orthorhombic AlBa3O3NH2 (space group #64); ML-r2SCAN; elastic shear modulus: 32 GPa